Estimates for ideal, clean interfaces

According to surrogate r2SCAN+rVV10, Pbam Ru5Si3(110) on Fm-3m Co2FeAl(110) has a work of interfacial separation of 4.57 J m⁻².
According to surrogate r2SCAN+rVV10, CaAg(010)/Hf2Si(101) has a work of interfacial separation of 1.75 J m⁻².
At the surrogate r2SCAN+rVV10 level, Nb3Al2C(110)/cubic La(111) shows a work of interfacial separation of 3.03 J m⁻².
At the surrogate r2SCAN+rVV10 level, NdHg(100)/SrHfO3(010) (remark: this method failed a lab check: work of separation) shows a work of interfacial separation of 1.65 J m⁻².
At the surrogate r2SCAN+rVV10 level, MoSi2(001)/PdS(001) (remark: this method failed a lab check: work of separation) shows a work of interfacial separation of 2.21 J m⁻².
At the surrogate r2SCAN+rVV10 level, Pd3S(110)/hexagonal BN(0001) (remark: this method failed a lab check: work of separation) shows a work of interfacial separation of 0.49 J m⁻².
At the surrogate r2SCAN+rVV10 level, HoHg(110)/InGaSb2(100) [zincblende (110)] (remark: this method failed a lab check: work of separation) shows a work of interfacial separation of 1.63 J m⁻².
According to surrogate r2SCAN+rVV10, V3Sn(110)/Cu(100) has a work of interfacial separation of 3.75 J m⁻².
At the surrogate r2SCAN+rVV10 level, BaAg2(011)/TaN(10-11) (P-6m2) shows a work of interfacial separation of 1.81 J m⁻².
At the surrogate r2SCAN+rVV10 level, ZrTe2(0001)/YPO4(100) (remark: this method failed a lab check: work of separation) shows a work of interfacial separation of 0.29 J m⁻².
According to surrogate r2SCAN+rVV10, Co2Al9(001)/Cu2GeS3(010) (remark: this method failed a lab check: work of separation) has a work of interfacial separation of 1.52 J m⁻².
At the surrogate r2SCAN+rVV10 level, Ce(111) on BiOCl(001) (matlockite structure) (remark: this method failed a lab check: a work of adhesion's change between two substrates) shows a work of separation (WoS) of 1.02 J m⁻².
According to surrogate r2SCAN+rVV10, Pnnm Pd2B(101) on P63/mmc Ti(10-11) has a work of interfacial separation of 4.42 J m⁻².
At the surrogate r2SCAN+rVV10 level, LaCu2(10-11)/Mo2N(100) shows a work of interfacial separation of 2.58 J m⁻².
According to surrogate r2SCAN+rVV10, AuBr(001)/Ba2CaWO6(110) has a work of interfacial separation of 0.43 J m⁻².
According to surrogate r2SCAN+rVV10, CsAu(110)/Cu2ZnSiTe4(110) has a work of interfacial separation of 0.75 J m⁻².
According to surrogate r2SCAN+rVV10, VH2(111)/Pd4S(001) has a work of interfacial separation of 2.95 J m⁻².
At the surrogate r2SCAN+rVV10 level, TaRu(111)/RbTbSe2(11-20) (remark: this method failed a lab check: work of separation) shows a work of interfacial separation of 1.76 J m⁻².
At the surrogate r2SCAN+rVV10 level, HoS(100)/ZrTe5(010) shows a work of interfacial separation of 0.66 J m⁻².
According to surrogate r2SCAN+rVV10, P-3m1 Ti2O(0001) on Pnnm Pd2B(010) has a work of interfacial separation of 4.32 J m⁻².
According to surrogate r2SCAN+rVV10, Mo2GaC(0001)/hexagonal CdSe(10-10) (remark: this method failed a lab check: work of separation) has a work of interfacial separation of 2.19 J m⁻².
According to surrogate r2SCAN+rVV10, YGe(010)/ZnTe(110) (remark: this method failed a lab check: work of separation) has a work of interfacial separation of 1.06 J m⁻².
At the surrogate r2SCAN+rVV10 level, HfRu(110)/ZnCl2(010) (remark: this method failed a lab check: work of separation) shows a work of interfacial separation of 1.63 J m⁻².
At the surrogate r2SCAN+rVV10 level, cubic CdS(110)/BaMg2Sb2(0001) shows a work of interfacial separation of 0.84 J m⁻².